monoclinic VO(TeO3) (P21/c) by ML-r2SCAN+U shifted to the HSE06 gap → Abbe number 19.6
HgMnGe2O6 (C2/c), at 300 K by ML-r2SCAN+U → frequency below which heat is carried (90%) 200 cm-1
monoclinic potassium hexabromostannate (K2SnBr6) (P21/c) by ML-HSE06 hybrid DFT → reflectance below the gap 0.082
orthorhombic VRhPt2 (Ama2) by ML-r2SCAN meta-GGA → least unscreened plasma energy over polarisations 2.81 eV
tetragonal La8FeNi3Rh3 (P4/mmm) by ML-r2SCAN meta-GGA → longitudinal sound speed 3.36 km/s
orthorhombic strontium metaphosphate (SrP2O6) (P212121) by ML-r2SCAN meta-GGA → electron density of states mass 0.49 m_e
rutile-type iridium oxide (100) contact to hexagonal aluminum nitride (11-20) by ML-r2SCAN+rVV10 with HSE06 band edges (remark: this method failed a lab check) → hole barrier 2.00 eV
orthorhombic K3PbIrCl8 (Pmn21) by ML-r2SCAN+rVV10 → elastic constant (C11) 39 GPa
GePu2O8 (C2/m) by ML-r2SCAN meta-GGA → distance to the next conduction band of its spin 0.15 eV
tetragonal La2MgCu2 (P4/mbm) by ML-r2SCAN meta-GGA → interband ε2 (3 eV) 9.0
tetragonal Ti4Rh5Ga (P4/mmm) by ML-r2SCAN meta-GGA → density 8.92 g/cm³
orthorhombic Y4MgGe3 (Pmmm) by ML-r2SCAN meta-GGA → plasmonic quality −ε1/ε2 at 633 nm 0.01
monoclinic Zn2MgSeS6 (C2/c) by ML-r2SCAN+U → widest phonon gap 19 cm-1
monoclinic Ba3Gd4Si3Ge10O35 (C2/c) by ML-r2SCAN meta-GGA → total infrared intensity 27790 km/mol
WPt3 (P-3m1) by ML-DFT (PBEsol) → states at Fermi level 0.93 per eV per atom
monoclinic Nb3CSe3 (P21/m) by ML-r2SCAN meta-GGA → elastic constant (C44) 65.7 GPa